Compound & Symmetry & Case & Theory & Remark & Result \\
\hline
Ag(111) on MgF2(101) (rutile structure) & - & - & ML-r²SCAN+rVV10 & this method failed a lab check & work of separation W$_{sep}$ 0.44 J/m² \\
CuPd(110) on YAlO3(001) (orthorhombic perovskite structure) & - & - & ML-r²SCAN+rVV10 & this method failed a lab check & work of separation W$_{sep}$ 1.46 J/m² \\
tetragonal Cs$_{2}$ZnTe$_{2}$ & P4$_{2}$/mcm, no. 132 & - & ML-r²SCAN+rVV10 & - & estimated energy gap 2.19 eV \\
rhombohedral K$_{4}$BeAs$_{2}$ & R-3m, no. 166 & calculated at 300 K & ML-r²SCAN+rVV10 & - & lattice thermal conductivity κ$_{l}$ in the absence of isotopic disorder 1.47 W/(m K) \\
glassy Mo$_{70}$Ti$_{26}$N$_{4}$ (at.%) & - & - & ML-r²SCAN & a learned potential made the glass & energy of formation 0.11 eV/atom \\
melt-quenched amorphous Fe$_{75}$Zn$_{15}$Co$_{10}$ (at.%) & - & - & ML-r²SCAN & a learned potential made the glass & energy of formation 0.10 eV/atom \\
orthorhombic ScGe(010) on top of orthorhombic SnS(100) & - & - & ML-r²SCAN+rVV10 & this method failed a lab check & work of separation W$_{sep}$ 1.03 J/m² \\
trigonal Nd$_{2}$O$_{3}$(01-11) on top of monoclinic Ag$_{2}$SiS$_{3}$(10-1) & - & - & ML-r²SCAN+rVV10 & this method failed a lab check & work of separation W$_{sep}$ 0.78 J/m² \\
CaScO(BO3) & Pnma & - & ML-r²SCAN & - & estimated energy gap 4.81 eV \\
monoclinic CaGa$_{2}$P$_{2}$ & P2/m, no. 10 & (001) slab & ML-r²SCAN & - & ionisation energy 4.11 eV \\
tetragonal NaPrTiO$_{4}$ & P4/nmm, no. 129 & - & ML-r²SCAN+rVV10 & - & B$_{0}$ 126 GPa \\
monoclinic NaSr$_{2}$LiHfSe$_{5}$ & C2/m, no. 12 & - & ML-r²SCAN & - & high-frequency dielectric constant ε$_{∞}$ 5.87 \\
monoclinic IrPt$_{2}$Nb$_{4}$ & C2/m, no. 12 & - & ML-r²SCAN & - & B$_{0}$ 243 GPa \\
triclinic Ba$_{23}$BeHf$_{4}$O$_{32}$ & P1, no. 1 & - & ML-PBEsol & - & estimated energy gap 2.47 eV \\
amorphous Hf91La9 oxynitride with 17% N & - & - & ML-r²SCAN+rVV10 & a learned potential made the glass & energy of formation -3.38 eV/atom \\
film of orthorhombic CrB$_{4}$(001) on hexagonal AlN(11-20) & - & - & ML-r²SCAN+rVV10 with HSE06 band edges & this method failed a lab check & electron injection barrier 2.65 eV \\